antimony-selenium glass (35 at.% Sb and 65 at.% Se); ML-r2SCAN+D3 (remark: a learned potential made the glass); predicted bandgap without tail states: 1.17 eV